# Output of a DFT surrogate for possibly hypothetical materials

With ML-r2SCAN+rVV10 with HSE06 band edges, we obtain for the hafnium(0001)/1L zirconium nitride chloride junction (remark: this method failed a lab check) an n-SBH of -0.2 eV. Calculations on the silver(110)/1L indium monoselenide junction with ML-r2SCAN+rVV10 with HSE06 band edges (remark: this method failed a lab check) yield an n-SBH of 0.1 eV. Calculations on the iron(100)/1L α-In2Se3 (octahedral indium down) junction with ML-r2SCAN+rVV10 with HSE06 band edges (remark: this method failed a lab check) yield an n-SBH of 0.0 eV. With ML-r2SCAN+rVV10 with HSE06 band edges, we obtain for monolayer PdSe2 on Co(10-10) (remark: this method failed a lab check) an n-SBH of 1.1 eV. Calculations on the nickel(100)/1L bismuth oxyiodide junction with ML-r2SCAN+rVV10 with HSE06 band edges (remark: this method failed a lab check) yield an n-SBH of -0.5 eV. Calculations on the copper(111)/1L WSSe (Se side down) junction with ML-r2SCAN+rVV10 with HSE06 band edges (remark: this method failed a lab check) yield an n-SBH of 0.8 eV. With ML-r2SCAN+rVV10 with HSE06 band edges, we obtain for the gold(110)/1L tungsten diselenide junction (remark: this method failed a lab check) an n-SBH of 0.7 eV. With ML-r2SCAN+rVV10 with HSE06 band edges, we obtain for monolayer BiOCl on Tl(0001) (remark: this method failed a lab check) an n-SBH of -0.4 eV. With ML-r2SCAN+rVV10 with HSE06 band edges, we obtain for the hafnium nitride (100)/1L arsenene junction (remark: this method failed a lab check) an n-SBH of 0.4 eV. Calculations on the ruthenium(10-11)/1L bismuth oxychloride junction with ML-r2SCAN+rVV10 with HSE06 band edges (remark: this method failed a lab check) yield an n-SBH of -0.3 eV. Calculations on the rhodium(111)/1L MoSi2N4 junction with ML-r2SCAN+rVV10 with HSE06 band edges (remark: this method failed a lab check) yield an n-SBH of 0.7 eV. With ML-r2SCAN+rVV10 with HSE06 band edges, we obtain for the silver(111)/1L tungsten disulfide junction (remark: this method failed a lab check) an n-SBH of 0.4 eV. Calculations on the molybdenum(100)/1L WSi2N4 junction with ML-r2SCAN+rVV10 with HSE06 band edges (remark: this method failed a lab check) yield an n-SBH of 0.3 eV. With ML-r2SCAN+rVV10 with HSE06 band edges, we obtain for monolayer PdSe2 on Os(10-10) (remark: this method failed a lab check) an n-SBH of 1.2 eV. Calculations on monolayer GaSe on Ir(110) with ML-r2SCAN+rVV10 with HSE06 band edges (remark: this method failed a lab check) yield an n-SBH of 1.0 eV. With ML-r2SCAN+rVV10 with HSE06 band edges, we obtain for the tungsten(100)/1L arsenene junction (remark: this method failed a lab check) an n-SBH of 1.2 eV. With ML-r2SCAN+rVV10 with HSE06 band edges, we obtain for the Nb2CS2/1L tin diselenide junction (remark: this method failed a lab check) an n-SBH of 0.6 eV. With ML-r2SCAN+rVV10 with HSE06 band edges, we obtain for monolayer SnS2 on Re(10-10) (remark: this method failed a lab check) an n-SBH of 0.9 eV. With ML-r2SCAN+rVV10 with HSE06 band edges, we obtain for the antimony(0001)/1L tungsten disulfide junction (remark: this method failed a lab check) an n-SBH of 0.4 eV. With ML-r2SCAN+rVV10 with HSE06 band edges, we obtain for the zirconium silicon telluride/1L palladium disulfide junction (remark: this method failed a lab check) an n-SBH of 0.9 eV. Calculations on monolayer PtS2 on Ga(010) with ML-r2SCAN+rVV10 with HSE06 band edges (remark: this method failed a lab check) yield an n-SBH of 1.0 eV. Calculations on the arsenic(01-12)/1L gallium telluride junction with ML-r2SCAN+rVV10 with HSE06 band edges (remark: this method failed a lab check) yield an n-SBH of 0.8 eV. Calculations on the cobalt(10-10)/1L WSSe (Se side down) junction with ML-r2SCAN+rVV10 with HSE06 band edges (remark: this method failed a lab check) yield an n-SBH of 0.9 eV. With ML-r2SCAN+rVV10 with HSE06 band edges, we obtain for the vanadium nitride (100)/1L zirconium diselenide junction (remark: this method failed a lab check) an n-SBH of 0.2 eV.